Approximate values: calculated results with some random noise added.

[approximate r2SCAN+rVV10] The unrelaxed work of separation for monolayer WSSe (Se side down) on Ir(110) is 1.3 J/m².
Within approximate r2SCAN+rVV10, the unrelaxed work of separation for the Nb(110)–1L-PbI₂ interface (remark: the sheet didn't stay whole) comes to 2.5 J/m².
[approximate r2SCAN+rVV10] The unrelaxed work of separation for the Cd(101̄0)–1L-PbI₂ interface is about 0.04 J/m².
[approximate DFT (r2SCAN)] The unrelaxed work of separation for the a-ZrO₂–crystalline Ir₃Pd interface (remark: a learned potential made the glass) is 1.13 J/m².
Approximate DFT (r2SCAN) unrelaxed work of separation for the a-SiO₂–Pt₃Ru interface (remark: a learned potential made the glass): 0.40 J/m².
The approximate DFT (r2SCAN) data give the unrelaxed work of separation for the a-SiO₂–CuTi interface (remark: a learned potential made the glass) as 1.5 J/m².
Note on largely disordered AlSc on amorphous ZrO2 with 4.5 O/nm² between them (remark: a learned potential made the glass): unrelaxed work of separation with approximate DFT (r2SCAN) is 4.32 J/m².
The approximate r2SCAN+rVV10 functional places the unrelaxed work of separation for the Au(100)–1L-SnO interface at 1.2 J/m².
Q: What is the approximate r2SCAN+rVV10 unrelaxed work of separation for monolayer MoTe2 on As(01-12)? A: about 1.28 J/m².
Q: What is the approximate DFT (r2SCAN) unrelaxed work of separation for the a-ZrO₂–crystalline TiAlN₂ interface, with 7 interfacial O atoms per nm² (remark: a learned potential made the glass)? A: about 5.09 J/m².
Within the approximate DFT (r2SCAN) approximation, the unrelaxed work of separation for the a-Al₂O₃–crystalline Hf₃VC₄ interface, with 7 interfacial O atoms per nm² (remark: a learned potential made the glass) takes the value 1.8 J/m².
For the unrelaxed work of separation for the Cu(100)–1L-WS₂ interface, the approximate r2SCAN+rVV10 value is 1.20 J/m².
With the approximate r2SCAN+rVV10 functional, the unrelaxed work of separation for the W(110)–1L-Bi₂Se₃ interface (remark: the sheet didn't stay whole) works out to 4.69 J/m².
Using approximate DFT (r2SCAN), we find that the unrelaxed work of separation for largely disordered Sr3Ni on amorphous Al2O3 (remark: a learned potential made the glass) is about 3.15 J/m².
The approximate DFT (r2SCAN) unrelaxed work of separation for the a-Al₂O₃–crystalline NbRh interface, with 2 interfacial O atoms per nm² (remark: a learned potential made the glass) is about 2.87 J/m².
Next is the a-Al₂O₃–crystalline Ir₃Hf interface, with 2 interfacial O atoms per nm² (remark: a learned potential made the glass), where approximate DFT (r2SCAN) puts the unrelaxed work of separation at 3.3 J/m².
Result for the NiSi₂(110)–1L-WSi₂N₄ interface, approximate r2SCAN+rVV10 level, unrelaxed work of separation: about 0.22 J/m².
